Values estimated by a neural network for known or invented materials.

ML-r²SCAN run on La₂Mg₃NbGaPd (C2/m) finished: ⟨ε_2^inter⟩ (800–2500 nm) = 41.5
ML-r²SCAN run on Ca₄Cu₂Mg₃ (C2/m) finished: ⟨ε_2^inter⟩ (800–2500 nm) = 35.3
ML-r²SCAN run on SrCuSb₃AsPt₇ (Cmmm) finished: ⟨ε_2^inter⟩ (800–2500 nm) = 35.9
ML-r²SCAN run on SrBaSc2Ru (P4/mmm) finished: ⟨ε_2^inter⟩ (800–2500 nm) = 25.0
ML-r²SCAN run on Y₅Bi₂Sb₂ (Cmce) finished: ⟨ε_2^inter⟩ (800–2500 nm) = 18.4
ML-r²SCAN run on SrCu₂IrSb (P4/nmm) finished: ⟨ε_2^inter⟩ (800–2500 nm) = 23.9
ML-r²SCAN run on ZrMo₆Si₆ (Immm) finished: ⟨ε_2^inter⟩ (800–2500 nm) = 42.5
ML-r²SCAN run on Cu₆MgGa₆ (Immm) finished: ⟨ε_2^inter⟩ (800–2500 nm) = 66.0
ML-r²SCAN run on HfP (Imma) finished: ⟨ε_2^inter⟩ (800–2500 nm) = 26.0
ML-r²SCAN run on CaRuP (P4/nmm) finished: ⟨ε_2^inter⟩ (800–2500 nm) = 13.7
ML-r²SCAN run on SrMg3Sn2 (P63/mmc) finished: ⟨ε_2^inter⟩ (800–2500 nm) = 9.6
ML-r²SCAN run on Sc₃Co₃Sn₈Ir₈ (P2/c) finished: ⟨ε_2^inter⟩ (800–2500 nm) = 31.8
ML-r2SCAN+rVV10 run on RaTh₄CuBi₅ (R3m) finished: ⟨ε_2^inter⟩ (800–2500 nm) = 14.9
ML-r²SCAN run on LaMg₄Pt₂ (P4₂/mnm) finished: ⟨ε_2^inter⟩ (800–2500 nm) = 40.6
ML-r²SCAN run on LaNiRhPt (Pmma) finished: ⟨ε_2^inter⟩ (800–2500 nm) = 39.7
ML-r²SCAN run on Mn₂Ga₄ZnSb₃ (P-4m2) finished: ⟨ε_2^inter⟩ (800–2500 nm) = 43.0
ML-r²SCAN run on Al₄Pt₁₅Sn (P4/mmm) finished: ⟨ε_2^inter⟩ (800–2500 nm) = 27.4
ML-r²SCAN run on PdAuBi₂ (P-3m1) finished: ⟨ε_2^inter⟩ (800–2500 nm) = 48.6
ML-r²SCAN run on Ag₂InGa (R3m) finished: ⟨ε_2^inter⟩ (800–2500 nm) = 43.1
ML-r²SCAN run on RaAgAu (C2/m) finished: ⟨ε_2^inter⟩ (800–2500 nm) = 21.8
ML-r²SCAN run on Y₂Cr₃IrSi₄ (P-4m2) finished: ⟨ε_2^inter⟩ (800–2500 nm) = 26.0
ML-r²SCAN run on W2Ru3Pd3 (Pmmm) finished: ⟨ε_2^inter⟩ (800–2500 nm) = 65.9
ML-r²SCAN run on Y₃Ga₄Sn₃Ge₂ (Cmcm) finished: ⟨ε_2^inter⟩ (800–2500 nm) = 61.4
ML-r²SCAN run on La₂Ga₁₂NiBi₂Pd (R3) finished: ⟨ε_2^inter⟩ (800–2500 nm) = 64.7
ML-r²SCAN run on BaSr₄Ca (P4/mmm) finished: ⟨ε_2^inter⟩ (800–2500 nm) = 26.5
ML-r²SCAN run on MgZn₁₆Ir₂Pt₄ (P-1) finished: ⟨ε_2^inter⟩ (800–2500 nm) = 43.4
ML-r²SCAN run on V7GaSn2Pd6Au2 (Cm) finished: ⟨ε_2^inter⟩ (800–2500 nm) = 38.7
ML-r²SCAN run on Hf2TiTaSe (P4/mmm) finished: ⟨ε_2^inter⟩ (800–2500 nm) = 35.9
ML-r²SCAN run on LaMgNi (Pmma) finished: ⟨ε_2^inter⟩ (800–2500 nm) = 39.0
ML-r²SCAN run on CaBi2Zn (Pnma) finished: ⟨ε_2^inter⟩ (800–2500 nm) = 21.7
ML-r²SCAN run on Y₂Ni₃PtGe₄ (P-4m2) finished: ⟨ε_2^inter⟩ (800–2500 nm) = 28.6
ML-r²SCAN run on SrY₂Au₂ (P4/mbm) finished: ⟨ε_2^inter⟩ (800–2500 nm) = 38.2